Surrogate-model predictions

sinoite (disilicon dinitride oxide), $\mathrm{Cl_{N}}$-$\mathrm{O_{N}}$ pair
functional: surrogate HSE06
E$_b$ for ($\mathrm{Cl_{N}}$–$\mathrm{O_{N}}$)′′′ formed from $\mathrm{Cl_{N}}$′′ + $\mathrm{O_{N}}$′ (positive if bound): 0.23 eV

rutile germanium(IV) oxide in P4$_2$/mnm, No. 136, $\mathrm{Al_{Ge}}$-$\mathrm{Fe_{i}}$ pair
functional: estimated HSE06
E$_b$ for ($\mathrm{Al_{Ge}}$–$\mathrm{Fe_{i}}$)$^{×}$ formed from $\mathrm{Al_{Ge}}$′ + $\mathrm{Fe_{i}}^{•}$ (positive if bound): 0.63 eV

4H-carborundum, $\mathrm{S_{Si}}$-$\mathrm{Sb_{Si}}$ pair
functional: surrogate HSE06
E$_b$ for ($\mathrm{S_{Si}}$–$\mathrm{Sb_{Si}}$)$^{•••}$ formed from $\mathrm{S_{Si}}^{••}$ + $\mathrm{Sb_{Si}}^{•}$ (positive if bound): -0.9 eV

polar orthorhombic hafnium(IV) oxide in Pca2$_1$, No. 29, $\mathrm{Li_{Hf}}$-$\mathrm{Li_{Hf}}$ pair
functional: ML-estimated HSE06
E$_b$ for ($\mathrm{Li_{Hf}}$–$\mathrm{Li_{Hf}}$)′′ formed from $\mathrm{Li_{Hf}}$′ + $\mathrm{Li_{Hf}}$′ (positive if bound): 1.51 eV

fluorite-type calcium difluoride in Fm$\bar{3}$m, No. 225, vacancy-mediated As diffusion on the Ca sublattice, q = +1
functional: ML-predicted r2SCAN
migration barrier: 2.32 eV

α-quartz SiO2 in P3221, As on O's site next to interstitial Na
functional: ML-estimated HSE06
remark: shallow levels aren't counted
ε(2+/+) − E$_v$: 1.46 eV

wurtzite gallium mononitride in P6$_3$mc, No. 186, $\mathrm{B_{Ga}}$-$\mathrm{Si_{N}}$ pair
functional: ML-estimated HSE06
remark: shallow levels aren't counted
acceptor ionization energy (0/-): 1.7 eV

HfZrO4 in Pc, vacancy of Zr next to interstitial Cr, an ordered alloy
functional: estimated HSE06
remark: shallow levels aren't counted
ε(2+/0) − E$_v$: 1.69 eV